Surrogate-model predictions for possibly hypothetical materials (not simulated directly).

[ML-r2SCAN+rVV10 with HSE06 band edges] AgIn3As2Te2 [P-4m2], V_Te, at the chemical potential limit most favorable to the defect (remark: further charges may be stable): formation energy with Fermi level in mid gap = 1.64 eV
[ML-r2SCAN with HSE06 band edges] SrCdAsF [P4/nmm], interstitial Sr, in the growth that favours it most (remark: further charges may be stable): formation energy with Fermi level in mid gap = 3.90 eV
[ML-r2SCAN with HSE06 band edges] Ba2ZnMoO6 [Fm-3m], Y on Ba's site, in the growth that favours it most (remark: further charges may be stable): formation energy with Fermi level in mid gap = 0.36 eV
[ML-r2SCAN with HSE06 band edges] magnesium orthosilicate (Mg2SiO4) [I4/mmm], Mg_i, at the chemical potential limit most favorable to the defect (remark: further charges may be stable): formation energy with Fermi level in mid gap = 4.96 eV